Estimates, from a fitted model

# ML-estimated bulk modulus [GPa]; ML-estimated highest zone-center phonon frequency [cm⁻¹]
LiC10, 130 1600
ScRh3B0.7C0.3, 214 618
SbH2, 10.2 2311
TiGeTe, 43.5 281
Sr2EuNO6 [I4/m], 97 1101
Ge0.74Ru0.26O2 [P42/mnm], 235 855
TiOs3 [Pm-3m], 310 204
Pb(TeO3)2, 83 773
Fe2GeIr, 201 241
KBa3EuFe10As10, 62 298
Fe2CuO3, 147 632
Ga3Fe5, 129 288
CeFeZn4, 88 254
Ti2SiSn, 119 418
CeMg2Cu2, 51 262
GaO2, 193 867